Rough figures, taken from calculations and perturbed at random.

For the charge-state transition level (2+/+) under the CBM for a defect pair of a lanthanum dopant on a zirconium site and a fluorine dopant on an oxygen site in monoclinic zirconia (remark: the host may rearrange around F_O–La_Zr(+2)), the approximate hybrid DFT (HSE06) value is 4.64 eV.
The approximate hybrid DFT (HSE06) result for the association energy for neutral defects (positive means attraction) of a defect pair of an oxygen interstitial and a tantalum dopant on a zirconium site in monoclinic zirconia (No. 14) is 2.12 eV.
Next is NiSb deposited on 4H-SiC(0001) (remark: this method failed its lab check), where approximate r²SCAN with HSE06 band edges puts the p-type SBH at 1.66 eV.
For reference, the approximate DFT (r2SCAN) Q (diffusion) for Mg migration by the vacancy mechanism in Ni (Fm-3m, fcc, on Ni's site, paired with a vacancy of Ni) is 3.0 eV.
Next is Mn on Ga's site next to interstitial Be in wurtzite GaN (P63mc), where approximate DFT (r2SCAN) puts the charge-state transition level (3+/2+) referenced to the VBM at about -0.03 eV.
Approximate DFT (r2SCAN) puts the activation barrier for 3D migration (upper bound) for interstitial argon diffusion in polar orthorhombic hafnium oxide (q=0) at about 2.7 eV.
Within approximate r²SCAN+rVV10 with HSE06 band edges, the CBO (HgI2 relative to MoSSe) for the HgI2/MoSSe vdW heterojunction comes to about -0.02 eV.
The entry for a defect pair of antisite carbon on the silicon sublattice and a boron dopant on a silicon site in 4H-silicon carbide records the approximate hybrid DFT (HSE06) charge-state transition level (0/−) referenced to the VBM as about 0.84 eV.
With the approximate r²SCAN (VASP, unrelaxed, k points: 2) functional, the bulk-to-site segregation energy for Se for Si in the film (site 13, with 6 Ti and 1 Si as neighbours) at a contact of amorphous Ti0.50Si0.50 on Si, sample 8 works out to about -2.6 eV.
The approximate DFT (r2SCAN) data give the segregation energy relative to bulk silicon for O as an interstitial at the interface of GaP on Si(001) (1.69×10¹⁴ per cm²) as -0.14 eV.
